Calculated results with some random noise added

crystal; system; method; binding energy of the complex (Ti_Hf^{0} + V_O^{2+} ⇌ (Ti_Hf-V_O)^{2+}, energy cost of separating the pair) [eV]
baddeleyite-type hafnia; defect pair of substitutional titanium on the hafnium site and an oxygen vacancy; approximate HSE06; 0.42